{"formula": "TlMoCl6", "sg": "R-3m, No. 166", "xc": "ML-r2SCAN+rVV10 and HSE06", "electronic contribution to the dielectric constant": 4.9}
{"formula": "(B2O3)0.333(SiO2)0.36(ZrO2)0.307 glass", "xc": "ML-r2SCAN with HSE06's shift", "remark": "a learned potential made the glass; this method failed a lab check", "estimated Tauc band gap [eV]": 5.9}
{"formula": "BaSr3Ge3PdSe4 (001)", "sg": "P1, No. 1", "xc": "ML-DFT (r2SCAN)", "surface energy γ [J/m²]": 0.4}
{"formula": "BaCaZnF6", "sg": "Imma, No. 74", "xc": "ML-DFT (r2SCAN)", "average electron effective mass [m0]": 0.6}
{"formula": "Mg3Be4Al2Cd6S16", "sg": "Pc, No. 7", "xc": "ML-r2SCAN+rVV10", "bulk elastic modulus [GPa]": 69}
{"formula": "PtSb/ZnSe (001) interface", "xc": "ML-r2SCAN with HSE06 band edges", "remark": "this method failed a lab check", "n-type Schottky barrier [eV]": 1.4}
{"formula": "TaTi15Mn7Al21Cr", "sg": "Pm, No. 6", "xc": "ML-DFT (r2SCAN)", "bulk elastic modulus [GPa]": 110}
{"formula": "Ba2Ni2CuN2 (10-1)", "sg": "C2/c, No. 15", "xc": "an ML model of the study of adsorption in HSE06 (starting from r2SCAN's structures)", "HSE06 adsorption energy of OH [eV]": -1.4}
{"formula": "TbWC2", "sg": "Pnma, No. 62", "xc": "ML-DFT (r2SCAN)", "ρ(300 K) [μΩ cm]": 66}
{"formula": "Zr0.85Y0.15O1.306N0.412 glass", "xc": "ML-r2SCAN with HSE06's shift", "remark": "a learned potential made the glass; this method failed a lab check", "estimated Tauc band gap [eV]": 3.5}
{"formula": "BeSi2Sn7Sb7As2 (11-26)", "sg": "R3m, No. 160", "xc": "ML-DFT (r2SCAN)", "surface energy γ [J/m²]": 0.6}
{"formula": "amorphous Hf45Mo32Al23 oxide", "xc": "ML-r2SCAN with HSE06's shift", "remark": "a learned potential made the glass; this method failed a lab check", "estimated Tauc band gap [eV]": 4.0}